Approximate values from a learned model for known or invented materials (not first-principles results)

TaBe2Al22Mo7 (I4/mmm) by ML-r2SCAN → imaginary part of the interband dielectric function at 2 eV 16.8
MgHfZr4N6 (P-3m1), neutral N vacancy by ML-r2SCAN → vacancy-induced change in total magnetic moment 0.000 μ_B
MoPt2Si3 deposited on AlGaN2(000-1) by ML-r2SCAN with HSE06 band edges (remark: this method failed a lab check) → hole barrier height 2.73 eV
SrLa2O3S (R3m), 300 K by ML-r2SCAN → heat-capacity-weighted anharmonic linewidth (% of frequency) 2.05
Ti2IrAu (P4/mmm) by ML-r2SCAN → vibrational Helmholtz energy A_vib at 50 K 27.8 meV/atom
RbC4O3N2H4Br (P-1) by ML-r2SCAN → energy separation ΔE to the next valence band 0.020 eV
CeGe7O16 (P1) by ML-r2SCAN → highest LO phonon frequency at Γ 989 cm-1
Ca8CuAl2 (C2/m) by ML-r2SCAN → elastic stiffness constant C13 16 GPa
CaAc2Sm2Gd3N8 (I4/mmm) by ML-r2SCAN → unscreened intraband plasma energy 2.05 eV
amorphous Si74Al20Zn6 oxide by ML-r2SCAN with HSE06's shift (remark: a learned potential made the glass; this method failed a lab check) → RI at 633 nm 1.504
K3UO2Br5 (I4_1/a) by ML-r2SCAN → hole eff. mass (ab plane) 7.1 m0
AgCd2InS4 (I-42m), Pr-on-Cd substitution (PrCd), in the growth limit that most favours this defect by ML-r2SCAN+rVV10 with HSE06 band edges (remark: further charges may be stable) → defect formation energy of the 0 charge state for E_F at the valence band edge 1.94 eV